AsScO₃ [Pnma] / ML-r2SCAN shifted to the HSE06 gap+SOC / long-wavelength Δn: 0.088
InAs/In0.5Al0.5As0.75Sb0.25 on MgS0.0625Se0.9375(001) / ML-HSE06+SOC / predicted band gap Eg of InAs: 0.320 eV
Ba2ZnPN [P21/m] / ML-r2SCAN+rVV10 and r2SCAN / IR intensity summed over all modes: 4525 km/mol
LiYZr₂N₄ [Cmcm] / ML-r2SCAN+SOC / spin-splitting energy ΔE (VB): 0.00 meV